1. cubic FeHfSi₃ (Pm3̄m, no. 221): ML-r2SCAN meta-GGA average interband ε₂ between 800 and 2500 nm 38.3
2. La3HfPd12 (P4/mmm): ML-r2SCAN meta-GGA average interband ε₂ between 800 and 2500 nm 4.3
3. hexagonal Ru₃CeSi₂ (P6/mmm, no. 191): ML-r2SCAN meta-GGA average interband ε₂ between 800 and 2500 nm 39.9
4. hexagonal Rh₃ScGe₂ (P6/mmm, no. 191): ML-r2SCAN meta-GGA average interband ε₂ between 800 and 2500 nm 29.2
5. tetragonal CdHo₂Ge₂ (P4/mbm, no. 127): ML-r2SCAN meta-GGA average interband ε₂ between 800 and 2500 nm 19.0
6. orthorhombic PtIr₂Cu₂Mn₄Ca (Pnma, no. 62): ML-r2SCAN meta-GGA average interband ε₂ between 800 and 2500 nm 36.7
7. trigonal Ga₂InPd₂Ta (P3̄m1, no. 164): ML-r2SCAN meta-GGA average interband ε₂ between 800 and 2500 nm 23.6
8. orthorhombic Fe₂Ti₃Si₂Ge (Cmcm, no. 63): ML-r2SCAN meta-GGA average interband ε₂ between 800 and 2500 nm 37.9
9. triclinic PdIrMn₂ (P1̄, no. 2): ML-r2SCAN meta-GGA average interband ε₂ between 800 and 2500 nm 38.3
10. monoclinic RhZn₄Ag₈ (C2/m, no. 12): ML-r2SCAN meta-GGA average interband ε₂ between 800 and 2500 nm 40.8
11. cubic SnInNi (F4̄3m, no. 216): ML-r2SCAN meta-GGA average interband ε₂ between 800 and 2500 nm 12.6
12. orthorhombic ZrSc₂Ga₆Si₄Ru (Fmmm, no. 69): ML-r2SCAN meta-GGA average interband ε₂ between 800 and 2500 nm 42.8